These calculated values have been blurred a little, so none is exact.

In this work, the hole barrier for cubic TiN(100) on an InSe(0001) (P63/mmc) substrate (remark: this method failed a lab check: a barrier's change between two metals on one substrate) at the approximate r2SCAN+rVV10 with HSE06 band edges level is 1.8 eV.
Turning to cubic Cr(110) on a monoclinic Sc2Si2O7(010) substrate (remark: this method failed a lab check: a barrier's change between two metals on one substrate), the approximate r2SCAN+rVV10 with HSE06 band edges hole barrier amounts to about 4.49 eV.
For a system consisting of Ti2Pd deposited on GaAs(001) (remark: this method failed its lab check), the approximate r2SCAN with HSE06 band edges hole barrier is 0.7 eV.
Here the hole barrier for P63/mmc AlTi4N3(0001) on P42/mmc PtS(110) (remark: this method failed a lab check: a barrier's change between two metals on one substrate) is given by approximate r2SCAN+rVV10 with HSE06 band edges as about 1.0 eV.
Estimated hole barrier for NbIr deposited on GaN(000-1) (remark: this method failed its lab check) (approximate r2SCAN with HSE06 band edges): 2.83 eV.
For Ti3SiC2 deposited on AlGaN2(10-10) (remark: this method failed its lab check), the approximate r2SCAN with HSE06 band edges hole barrier is about 2.53 eV.
Note on amorphous Ga0.7Ti0.3O1N0.43 on monolayer MoS2 (remark: a learned potential made the glass; this method failed its lab check): hole barrier with approximate r2SCAN with hybrid band edges is 1.3 eV.
Note that the approximate r2SCAN+rVV10 with HSE06 band edges hole barrier for tetragonal TiGa3(112) on an orthorhombic Ca2Ga2O5(010) substrate (remark: this method failed a lab check: a barrier's change between two metals on one substrate) is 3.4 eV.
For Ta2C deposited on c-BN(001) (remark: this method failed its lab check), approximate r2SCAN with HSE06 band edges gives the hole barrier as 3.19 eV.
Approximate r2SCAN with HSE06 band edges predicts the hole barrier for crystalline ZrAlN2 in contact with amorphous ZrO2, with 4.5 O/nm² at the interface (remark: a learned potential made the glass; doubtful) to be 4.10 eV.
For the hole barrier for monolayer ZrNCl on Nb(100) (remark: the sheet didn't stay whole; this method failed a lab check: a barrier's change between two contacts, against spectra), the approximate r2SCAN+rVV10 with HSE06 band edges value is about 3.33 eV.
Turning to PdSn4 deposited on 4H-SiC(000-1) (remark: this method failed its lab check), the approximate r2SCAN with HSE06 band edges hole barrier amounts to about 0.12 eV.
Evaluating the hole barrier for rhombohedral Sb(0001) on an orthorhombic PtO2(110) substrate (remark: this method failed a lab check: a barrier's change between two metals on one substrate) with approximate r2SCAN+rVV10 with HSE06 band edges gives 1.2 eV.
Based on approximate r2SCAN with HSE06 band edges, the hole barrier for LaNi3 deposited on Si(111) (remark: this method failed its lab check) is estimated at about 0.8 eV.
If you need the hole barrier for the GaN/amorphous Sc0.8Ti0.2O1.6 interface (remark: a learned potential made the glass), approximate r2SCAN with hybrid band edges gives about 1.1 eV.
With the approximate r2SCAN+rVV10 with HSE06 band edges functional, the hole barrier for I4/m Nb5Se4(110) on C2/c BiVO4(11-1) (remark: this method failed a lab check: a barrier's change between two metals on one substrate) works out to 2.0 eV.
